* (112)-oriented BiSn3Nb12 surface (space group Pmmm, no. 47): ML-RPBE ΔE_OH* (RPBE) -1.67 eV
* Ba in Ir at 500 K: ML-DFT (r2SCAN) grain boundary segregation free energy -2.69 eV